Estimates, from a fitted model

For each compound: ML-estimated band gap [electronvolts]; ML-estimated volume per atom [Å³]; ML-estimated thermal conductivity [W/m·K]; ML-estimated shear modulus G [GPa]; ML-estimated Debye temperature [K]
K3BiSe4Hg is 1.65 31.3 0.41 10.0 149
SnB1.95Fe0.05O3F2 (P31m) is 4.47 10.50 6.2 47.6 451
potassium ruthenium oxide (K2Ru2O4) is 0.63 14.44 5.8 39.5 351
ZnNb3Ce2Sr2N9 is 1.73 14.17 2.8 76 427
Zn0.85Hg0.15PS is 1.72 20.0 2.1 29.9 295
neodymium gallium holmium sulfide (Nd4GaHoS9) is 2.42 22.5 1.0 33.6 286
CsIn0.4W1.6O6 (Fd-3m) is 3.69 16.13 1.4 32.2 271
SnH5CI0.99Br2.01N2 is 2.10 18.63 1.0 5.6 154
Ca3Nb2ZnO9 is 3.88 12.11 1.9 66 479
NaInO0.7Se1.3 is 2.47 22.5 1.5 18.2 217
magnesium beryllium sulfide (Mg0.08Be0.92S) is 4.37 15.07 26 56 634
manganese chromium cobalt oxide (Mn0.1Cr2Co0.9O4) is 2.75 10.37 8 78 572
Al0.4In0.6N is 2.38 13.14 20 81 510
H1.1Cu0.9Cr2O7 is 1.75 12.38 2.3 20.1 331
K0.2Rb1.8WO4 is 5.49 20.1 1.1 10.3 187
Pt2Bi5ClO11 is 1.92 15.48 1.5 30.2 230
H2PdO2 is 2.04 9.07 7.3 23.4 334
yttrium magnesium ruthenium sulfide (Y6Mg3Ru2S16) is 1.33 20.3 1.6 33.7 318
strontium iron indium nitride (Sr6FeIn2N7) is 0.91 18.87 2.3 35.1 315
YH6N2Cl3 (P-1) is 5.63 13.81 1.4 10.6 284
VBiTe2O8 is 2.40 14.10 1.2 34.9 294
GaBi2O4F is 3.07 14.22 1.5 40.4 299
neodymium lanthanum iron oxide (Nd0.0192La0.9408FeO3) is 2.15 12.12 5.4 78 470
calcium iron niobium oxide (Ca2FeNbO6) is 2.05 11.67 3.1 83 556
La2SiBe2O7 is 6.50 11.79 3.4 71 536
rubidium bismuth selenide (Rb3Bi7Se12) is 0.51 31.4 0.63 15.9 154
Cu6AsS5Cl is 1.55 17.62 0.9 25.9 280
K0.8NaZnH0.2O2 is 3.52 14.48 2.3 24.3 358
Na3Pr0.25Gd0.75B2O6 is 5.21 12.23 1.7 33.7 429
Ba2Ga2SiH2O8 is 4.99 13.33 1.9 36.7 368
Ga6Te4Se6Pb (P3121) is 1.64 28.7 1.0 16.3 193
Sr3N2 (strontium nitride) is 0.99 22.8 2.4 27.1 292